Approximate values from a learned model for materials that may not exist (not simulated directly):

ML-r2SCAN with HSE06 band edges run on Bi3Ga5O12 (Ia-3d), point defect H_i, in the growth that favours it most (remark: further charges may be stable) finished: defect formation energy of the +1 charge state for EF at the valence band edge = -1.32 eV
ML-r²SCAN run on RaSr5O6 (C2/m) finished: zero-point energy (ZPE) = 38.0 meV/atom
ML-r²SCAN run on TiV2Zn (Immm) finished: ε2 at 0.5 eV excluding the intraband (Drude) term = 59
ML-r2SCAN+rVV10 run on MnPS3 (001)/GaP (110) finished: shortest nearest-neighbour distance across the interface = 3.57 angstrom
ML-r²SCAN run on RhTaO4 (Cmcm) finished: ε_ion = 6.9
ML-r2SCAN+rVV10 run on Rh (110)/tetragonal YSi2 (101) finished: ΔΦ (film relative to the substrate) = 0.77 eV
ML-HSE06 run on BeSnAsP (I212121), point defect Zn_Be (remark: further charges may be stable) finished: E_CBM - E(1+/0) = 1.48 eV
ML-r2SCAN+rVV10 run on amorphous Si71Al29 oxynitride with 50% N (remark: a learned potential made the glass) finished: avg. bond length = 1.739 angstrom